Surrogate-model predictions

Pd4S (100) (P-421c)/TcP3 (100) (Pnma) junction
functional: ML-r2SCAN+rVV10
remark: this method failed a lab check: work of separation
interfacial work of separation: 3.19 J m-2